crystal, space group, system, method, remark, result
Hg₀.₁₂₅Zn₀.₈₇₅S₀.₁₈₇₅Se₀.₈₁₂₅–Al₀.₃₇₅Ga₀.₆₂₅As₀.₅P₀.₅ heterointerface (substrate: ZnTe(001)), -, -, ML-HSE06 + SOC, this method failed a lab check, E_v(first layer) - E_v(second layer) -0.50 eV
Be2 Se1 Te1, I4̄2d, antimony replacing tellurium (SbTe), ML-r²SCAN with HSE06 band edges, further charges may be stable, (0/1−) thermodynamic transition level above the valence band edge 0.92 eV
Rb3Li2HfAuSe5, C2/m, -, ML-r²SCAN+rVV10, -, effective mass of electrons 0.75 m₀
crystalline Al3Re on amorphous ZrO2 with 7 O/nm² between them, -, -, ML-r2SCAN meta-GGA, a learned potential made the glass; this method failed a lab check, effective work function 3.60 eV
Ti₀.₅₉Zr₀.₃₂Bi₀.₀₉O₁.₉₆ glass, -, -, ML-r²SCAN+rVV10, a learned potential made the glass, formation energy -3.29 eV per atom
caesium metaphosphate (CsPO₃), P2₁2₁2₁, -, ML-r2SCAN meta-GGA, -, hole mass 16.2 m₀
Cd2 In2 Se5, Pc, -, ML-r²SCAN+rVV10, -, formation energy from the elements -0.70 eV per atom
Y2In on InGaP2(001), -, -, ML-r²SCAN with HSE06 band edges, this method failed a lab check, electron Schottky barrier 0.48 eV